Estimates from a network trained on simulations.

When Ag2CdSiS4 (space group Pc) is calculated with ML-r²SCAN, the electronic permittivity by r2SCAN is 5.74.